ML-r²SCAN+rVV10 predicts that LaSbS2Cl2 [P21/c] has a mean electron effective mass of 1.43 electron masses.
ML-HSE06 with spin-orbit coupling where it matters, over all directions predicts that ZnCa4O5 [I4/mmm] has a mean electron effective mass of 0.41 electron masses.
ML-DFT (r2SCAN) gives MgSiTeO6 [P-31c] a mean electron effective mass of 0.50 electron masses.
ML-DFT (r2SCAN) predicts that ZnMgF4 [I4/mcm] has a mean electron effective mass of 0.51 electron masses.
ML-r²SCAN+rVV10 predicts that Hg4Cu4SeS3Br4 [Pmma] has a mean electron effective mass of 0.28 electron masses.
ML-DFT (r2SCAN) predicts that Sn2Mn3Sr3BaSe3O23 [P-1] has a mean electron effective mass of 5.7 electron masses.
ML-r²SCAN+rVV10 predicts that NaSb2Se4 [P-1] has a mean electron effective mass of 0.44 electron masses.
ML-DFT (r2SCAN) predicts that Na4ZnTeO6 [C2] has a mean electron effective mass of 0.41 electron masses.